Source of all values: a machine-learned model estimating the named method's output, not calculations or measurements. Some random noise has been added.

The defect-pair binding energy that ML-predicted HSE06 assigns to Sb occupying one S site directly beside the S vacancy in MoS2 (P63/mmc) (remark: all defects neutral) is 1.3 eV.
Our ML-predicted HSE06 estimate of the neutral-pair binding energy (positive when the pair is more stable than its separate neutral parts) for a complex of the Au interstitial and Fe on the Al sublattice at nearest-neighbour separation in zinc-blende AlAs is about 1.2 eV.
Turning to a single Ta interstitial and a single Be atom replacing W side by side in WSe2 (P63/mmc) (remark: all defects neutral), the ML-predicted HSE06 pairwise binding energy amounts to 4.12 eV.
The ML-predicted HSE06 result for the defect binding energy (pair and separate parts all uncharged, positive means bound) of one Ru atom in place of a host Ga atom directly beside P on the Ga sublattice in zinc-blende GaSb is 0.7 eV.
Method: ML-predicted HSE06; property: binding energy (separated minus paired, all defects neutral); structure: substitutional As on the In site paired with H on the O sublattice at nearest-neighbour distance in bixbyite In2O3; value: about 1.7 eV.
Checked the ML-predicted HSE06 binding energy (neutral pair relative to its separate neutral parts, positive if bound) for zinc-blende ZnSe with the Zr_i defect sitting right next to one Nb atom in place of a host Zn atom and got 1.88 eV.
Modelling As substituting for W in the first coordination shell of substitutional Cl on the S site in bulk 2H-WS2 (remark: all defects neutral) with ML-predicted HSE06, one finds that the defect-defect binding energy is 2.21 eV.
ML-predicted HSE06 pairwise binding energy for the nearest-neighbour configuration of the Mo-on-Ga substitution and substitutional Cu on the Ga site in GaSb (remark: all defects neutral): 0.4 eV.
The ML-predicted HSE06 data give the neutral-pair binding energy (positive when the pair is more stable than its separate neutral parts) for wurtzite BeO containing the Mg_Be substitutional defect and an interstitial Cr atom as nearest neighbours as 1.5 eV.
The short answer is that the ML-predicted HSE06 complex binding energy (sum of the two neutral formation energies minus that of the neutral pair) for the nearest-neighbour configuration of Ti substituting for Ga and an extra H atom between lattice sites in GaSb (F-43m) is 1.7 eV.
The ML-predicted HSE06 data give the binding energy (energy released when two neutral defects form a neutral pair) for the F_O substitutional defect paired with Sb at a site normally held by O at nearest-neighbour distance in MgO (Fm-3m) as 4.8 eV.
The predicted binding energy (energy released when two neutral defects form a neutral pair) for the H-on-F substitution paired with interstitial Ni at nearest-neighbour distance in CaF2 (Fm-3m), using ML-predicted HSE06, is 4.68 eV.
In this work, the neutral-pair binding energy for the nearest-neighbour pair of F at an interstitial site and Zn on the Sn sublattice in rutile SnO2 at the ML-predicted HSE06 level is about 1.4 eV.
Within the ML-predicted HSE06 approximation, the pair stabilization energy (energy saved by combining two neutral defects into a neutral complex) for the nearest-neighbour pair of one Zr atom in place of a host B atom and a single Se atom replacing N in BN (F-43m) takes the value about -0.2 eV.
The ML-predicted HSE06 result for the defect-pair binding energy (all species neutral, positive for attraction) of one Sc atom in an interstitial position immediately neighbouring a single La atom replacing Sr in SrTiO3 is about 0.37 eV.
Checked the ML-predicted HSE06 pair binding energy (neutral charge states, negative if unbound) for Au at an interstitial site and Ru at a site normally held by Hf on neighbouring sites in hafnon, HfSiO4 and got about 2.2 eV.
Next is the centre in β-Si3N4 resulting from the capture of one Sc atom in an interstitial position by an empty N lattice site, where ML-predicted HSE06 puts the pair binding strength (energy by which the neutral pair lies below its separate neutral constituents) at about 2.3 eV.
